Estimated by a model fitted to DFT

Compound	Theory	Remark	Work of interfacial separation [J m⁻²]
film of bcc Nb(100) on cubic LiBr(100)	ML-estimated r2SCAN+rVV10	this method failed a lab check: work of separation	0.71